| formula | space group | system | theory | remark | result |
|---|---|---|---|---|---|
| Tl(0001)/single-layer MoS2 | - | - | ML-r2SCAN+rVV10 with HSE06 band edges | this method failed a lab check | electron barrier 0.22 eV |
| amorphous Al47Si39Sr14 oxynitride with 6% N | - | - | ML-DFT-r2SCAN | a learned potential made the glass | estimated gap with tail states 3.83 eV |
| amorphous B11C39H15Si35 (1.775 g/cc) | - | - | ML-r2SCAN+rVV10 | a learned potential made the glass | formation energy 0.24 eV/atom |
| zinc-blende AlSb(100) grown on rocksaline MgMoN2(10-12) | - | - | ML-r2SCAN+rVV10 with HSE06 band edges | - | valence offset (film less substrate) -0.21 eV |
| TlPrP2Se6 | #14 | (10-2) slab | ML-r2SCAN+rVV10 | - | surface energy 0.29 J/m² |
| monoclinic double perovskite Sr2InNbO6 | - | La_Sr center, under the most favorable growth conditions for the defect | ML-r2SCAN with HSE06 band edges | further charges may be stable | formation energy with Fermi level in mid gap -0.80 eV |
| Zr3Re3N | Fd-3m | neutral Re vacancy, Re-rich | ML-DFT-r2SCAN | - | formation energy 2.51 eV |
| Y0.5Bi0.5InO3/BiScO3 on AgNbO3(001) | - | - | an ML model of a dielectric-dependent hybrid + spin-orbit coupling | this method failed a lab check | hole barrier from the first layer into the second 0.03 eV |